| Crystal | Space group | System | Theory | Remark | Result |
|---|---|---|---|---|---|
| CaAgScS3 | P2_1/m, no. 11 | substitutional terbium impurity at the calcium site, Δμ at the growth limit of lowest defect ΔH_f | ML-r2SCAN with HSE06 band edges | further charges may be stable | defect formation energy with E_F halfway between the VBM and CBM 0.43 eV |
| CdAl2SiAs4 | I-42m, no. 121 | interstitial selenium atom | an ML model of the study of a defect (r2SCAN+rVV10, against HSE06's band edges) | further charges may be stable | defect formation energy at mid-gap under the most favorable growth conditions 2.88 eV |
| B4C | Cm, no. 8 | interstitial silver atom | an ML model of the study of a defect (r2SCAN, against HSE06's band edges) | further charges may be stable | defect formation energy at mid-gap under the most favorable growth conditions 7.86 eV |
| IrSbTe | P2_13, no. 198 | substitutional vanadium impurity at the tellurium site, Δμ at the growth limit of lowest defect ΔH_f | ML-r2SCAN with HSE06 band edges | further charges may be stable | defect formation energy with E_F halfway between the VBM and CBM 2.34 eV |